The following values are all machine-learning estimates of the named functional's results, rather than calculations or measurements. Some random noise has been added.

For a system consisting of a S_Te-Wᵢ pair in CdTe (cadmium(II) telluride), the ML-predicted DFT-HSE06 E_bind for neutral defects (energy released on pairing) is 1.14 eV.
The ML-predicted DFT-HSE06 data give the association energy (neutral defects, energy cost of separating the pair) for a Te vacancy complexed with the C interstitial in CdTe as 3.0 eV.
The ML-predicted DFT-HSE06 number for the binding energy (positive if they attract) (between neutral defects) of the Ag–Ba complex (Ag_Cu–Ba_Cu) in cuprite (copper(I) oxide) is 0.7 eV.
The pairing energy (neutral pair from neutral constituents, isolated defects minus complex) that ML-predicted DFT-HSE06 assigns to the (Au_i–Mn_i) defect complex in rutile (titanium dioxide) is 2.0 eV.
This section concerns the complex formed by a zirconium dopant on a zinc site and a hydrogen interstitial in cubic zinc monosulfide, whose pairing energy (neutral defects, energy released on pairing) in ML-predicted DFT-HSE06 is 2.63 eV.
